{"compound": "non-crystalline Si-Ta-O-N (cation ratio Si:Ta = 57:43, N/(N+O) = 0.4)", "method": "ML-r²SCAN", "remark": "a learned potential made the glass", "formation energy E_f [eV/atom]": -2.07}
{"compound": "non-crystalline MgAlTaOx (Mg:Al:Ta = 72:18:10)", "method": "ML-r²SCAN", "remark": "a learned potential made the glass", "formation energy E_f [eV/atom]": -2.89}
{"compound": "amorphous Se76Al24 oxynitride with 21% N", "method": "ML-r²SCAN", "remark": "a learned potential made the glass", "formation energy E_f [eV/atom]": -1.61}
{"compound": "non-crystalline Ga–Ge–Si–Se (6 at.% Ga, 12 at.% Ge, 9 at.% Si and 73 at.% Se)", "method": "ML-r²SCAN+D3", "remark": "a learned potential made the glass", "formation energy E_f [eV/atom]": -0.23}